Estimates, from a fitted model

Columns: ML-estimated modulus of elasticity [GPa]; ML-estimated bulk modulus [GPa]; ML-estimated melting temperature [K]; ML-estimated enthalpy of formation [eV/atom]; ML-estimated thermal conductivity [W/(m K)]
trigonal Be2.4Cd0.6Sb1.5Bi0.49Te0.01 (P-3m1): 68 62 1067 0.02 4.37
AlBr2: 13.3 9.7 498 -1.2 2.10
Na2CaTa2O7: 169 111 1806 -3.0 1.91
HHf4CN4: 343 232 2677 -1.5 20.4
orthorhombic Pd(BrO3)2 (Pbca): 31.5 19.9 487 -0.11 3.46
VTi2Ge: 168 141 1865 -0.50 16.9
W0.8Ge0.2: 332 303 2501 0.01 18.2
CaSnSe2: 63 47.4 1364 -1.3 1.29
Al2(CoSi)3: 242 172 1562 -0.44 48.2
Ca3Er4Fe4S3O24: 124 110 1472 -2.6 2.92
CsSi4Sn4H2: 51 32.0 714 -0.05 2.87
EuBiPt: 75 81 1545 -1.0 5.0
VN0.9603Al0.0297: 383 274 2572 -1.1 23.8
Lu2Te3 (lutetium(III) telluride): 58 39.4 1809 -1.5 1.87
MgNi2.82Rh0.18C0.96: 159 161 1405 -0.17 8.6
hexagonal LaNi4.1Ti0.0091Mn0.9009 (P6/mmm): 128 119 1431 -0.27 19.0
Si0.6Mn3CoGa0.4: 218 132 1496 -0.25 8.1
Cu3O: 95 110 1303 -0.35 2.63
Pr5Mg5Al12Co4Si6: 145 88 1425 -0.53 12.5
Co7Ge: 206 176 1484 -0.07 29.0
BaTiN2: 129 104 1951 -1.5 5.4
Zr0.882Nb0.018Fe6Sn6: 165 116 1395 -0.13 5.1
Ti6V4O7N3: 278 205 2301 -2.4 6.0
CNb0.85V0.15: 486 300 3273 -0.67 30.9
Gd2Co13.6Al3.4: 159 138 1535 -0.26 16.9
Gd2SrFe2O7: 186 160 2010 -2.9 3.47
Fe2.9Ge1.1N0.95: 222 188 1264 -0.15 8.0
LaCo4Sb12: 145 92 1234 -0.28 3.67
tetragonal DyAsS4 (I41/amd): 54 48.4 1224 -1.0 2.62
Ho2Si5Pt3: 184 163 1863 -1.0 11.1
SiMo5P2: 315 253 2200 -0.49 15.5
WPd: 321 266 2193 -0.02 43.2